Q: What does ML-r²SCAN+rVV10 give for the NbSeS homobilayer (remark: this method failed a lab check)?
A: The reversible work of separation per unit interface area is 0.37 J/m^2.

Q: What does ML-r²SCAN+rVV10 give for bilayer TaSe2Br2 (remark: this method failed a lab check)?
A: The reversible work of separation per unit interface area is 0.23 J/m^2.

Q: What does ML-r²SCAN+rVV10 give for the HfO2 homobilayer (remark: this method failed a lab check)?
A: The reversible work of separation per unit interface area is 0.43 J/m^2.

Q: What does ML-r²SCAN+rVV10 give for the HfYCl6 homobilayer (remark: this method failed a lab check)?
A: The reversible work of separation per unit interface area is 0.19 J/m^2.

Task: estimate the ML-r²SCAN+rVV10 result for the LaO3 homobilayer (remark: this method failed a lab check).
Answer: reversible work of separation per unit interface area 0.40 J/m^2

Q: What does ML-r²SCAN+rVV10 give for the InSeI homobilayer (remark: this method failed a lab check)?
A: The reversible work of separation per unit interface area is 0.20 J/m^2.

Q: What does ML-r²SCAN+rVV10 give for bilayer NbBr2 (remark: this method failed a lab check)?
A: The reversible work of separation per unit interface area is 0.23 J/m^2.

Task: estimate the ML-r²SCAN+rVV10 result for the CuCN2H3 homobilayer (remark: this method failed a lab check).
Answer: reversible work of separation per unit interface area 0.35 J/m^2

Q: What does ML-r²SCAN+rVV10 give for the Ta2PtS6 homobilayer (remark: this method failed a lab check)?
A: The reversible work of separation per unit interface area is 0.34 J/m^2.

Task: estimate the ML-r²SCAN+rVV10 result for bilayer Nb2NiSe6 (remark: this method failed a lab check).
Answer: reversible work of separation per unit interface area 0.35 J/m^2

Task: estimate the ML-r²SCAN+rVV10 result for bilayer WCu2S4 (remark: this method failed a lab check).
Answer: reversible work of separation per unit interface area 0.28 J/m^2

Q: What does ML-r²SCAN+rVV10 give for bilayer Ti2HTe2 (remark: this method failed a lab check)?
A: The reversible work of separation per unit interface area is 0.36 J/m^2.

Task: estimate the ML-r²SCAN+rVV10 result for the Zn2Al2Se5 homobilayer (remark: this method failed a lab check).
Answer: reversible work of separation per unit interface area 0.30 J/m^2

Q: What does ML-r²SCAN+rVV10 give for the LiBrO2 homobilayer (remark: this method failed a lab check)?
A: The reversible work of separation per unit interface area is 0.32 J/m^2.

Task: estimate the ML-r²SCAN+rVV10 result for the Mn2NiSe4 homobilayer (remark: this method failed a lab check).
Answer: reversible work of separation per unit interface area 0.47 J/m^2

Task: estimate the ML-r²SCAN+rVV10 result for the As2TeO6 homobilayer (remark: this method failed a lab check).
Answer: reversible work of separation per unit interface area 0.42 J/m^2